Values estimated by a neural network for materials that may not exist (not simulated directly)

Compound & Theory & Remark & Electron injection barrier [eV] \\
\hline
amorphous B0.6Al0.4O0.91N0.39 on monolayer MoSe2 & ML-r2SCAN with hybrid band edges & a learned potential made the glass; this method failed a lab check & 2.28 \\